Estimated by a model fitted to DFT

formula; space group; case; functional; remark; result
monoclinic HfO2; -; La_Hf-Mo_Hf pair; ML-estimated HSE06; -; binding energy (positive if they attract) (Fermi level at mid-gap) 0.4 eV
4H-SiC; P63mc; Te_Si-Cr_i pair; ML-HSE06; shallow levels aren't counted; energy of the +1/0 transition above the valence band top 2.51 eV
HfZrO4; Pc; Fe_Zr-V_Hf pair, an ordered alloy; estimated HSE06; shallow levels aren't counted; distance of the 0/-1 level below the conduction band 4.35 eV
α-Al2O3; -; B on Al's site next to Mg on Al's site; surrogate HSE06; shallow levels aren't counted; transition level above valence band (-1/-3) 7.73 eV
quartz (SiO2); P3221; C atom occupying a Si site next to a Li atom at an interstitial site; ML-HSE06; -; complex binding energy with E_F at mid-gap 0.23 eV